Crystal & Theory & Remark & Formation energy E$_{f}$ [eV per atom] \\
\hline
amorphous Si69La31 oxide & ML-r2SCAN+rVV10 & a learned potential made the glass & -3.25 \\
amorphous Te$_{46}$As$_{36}$Sb$_{18}$ & ML-r2SCAN+rVV10 & a learned potential made the glass & 0.09 \\
amorphous Al59Nb21Bi20 oxide & ML-r2SCAN+rVV10 & a learned potential made the glass & -2.78 \\
amorphous Ta43Si34Y23 oxide & ML-r2SCAN+rVV10 & a learned potential made the glass & -3.19 \\